Lu4Hf3O12 (P-1), at 300 K
functional: ML-r2SCAN
isotopically pure lattice thermal conductivity: 4.6 W/(m K)

NaTiO(AsO4) (C2/c), at 300 K
functional: ML-r2SCAN
isotopically pure lattice thermal conductivity: 2.94 W/(m K)

Cs2PtC2 (P-3m1), at 300 K
functional: ML-r2SCAN
isotopically pure lattice thermal conductivity: 6.0 W/(m K)

RbNaNiAs2 (Cmcm)
functional: ML-r2SCAN+rVV10
mean lattice thermal conductivity with one isotope of each element at 300 K by the Boltzmann equation in r2SCAN: 1.37 W/(m K)

PbZnMnF6 (P-31c), at 300 K
functional: ML-r2SCAN+U
isotopically pure lattice thermal conductivity: 1.65 W/(m K)

MgCdPdO4 (Imma), at 300 K
functional: ML-r2SCAN
isotopically pure lattice thermal conductivity: 16.5 W/(m K)

ordered AgBiTe0.5Se1.5 (C2)
functional: ML-r2SCAN
mean lattice thermal conductivity with one isotope of each element at 300 K by the Boltzmann equation in r2SCAN: 0.42 W/(m K)

Co5RhO8 (R-3m), at 300 K
functional: ML-r2SCAN+U
isotopically pure lattice thermal conductivity: 62 W/(m K)

TlAg2AsS4 (I-42m), at 300 K
functional: ML-r2SCAN+rVV10
isotopically pure lattice thermal conductivity: 0.315 W/(m K)

Rb2K3PuO6 (C2/m), at 300 K
functional: ML-r2SCAN+U
isotopically pure lattice thermal conductivity: 1.61 W/(m K)

SrGeF (R-3m), temperature: 300
functional: ML-r2SCAN
mean lattice thermal conductivity with one isotope of each element at 300 K by the Boltzmann equation in r2SCAN: 5.9 W/(m K)

ordered Na0.5Li0.5ScHf2S6 (C2/m), temperature: 300
functional: ML-r2SCAN
mean lattice thermal conductivity with one isotope of each element at 300 K by the Boltzmann equation in r2SCAN: 2.78 W/(m K)

Cs2AgIn2GaS6 (C2/c), temperature: 300
functional: ML-r2SCAN
mean lattice thermal conductivity with one isotope of each element at 300 K by the Boltzmann equation in r2SCAN: 0.35 W/(m K)

Bi3Al5O12 (R3), temperature: 300
functional: ML-r2SCAN
mean lattice thermal conductivity with one isotope of each element at 300 K by the Boltzmann equation in r2SCAN: 3.19 W/(m K)

Ca2LaTaO6 (P-1), temperature: 300
functional: ML-r2SCAN
mean lattice thermal conductivity with one isotope of each element at 300 K by the Boltzmann equation in r2SCAN: 2.27 W/(m K)

MnCu3O5 (Cmcm), at 300 K
functional: ML-r2SCAN+U
isotopically pure lattice thermal conductivity: 8.8 W/(m K)